{"formula": "junction between Pb0.5Sr0.5HfO3 and lead titanate grown on SrSn0.75Ti0.25O3(001)", "xc": "an ML model of a dielectric-dependent hybrid+SOC", "remark": "this method failed a lab check", "band offset CBM(second layer) − CBM(first layer) [eV]": -1.56}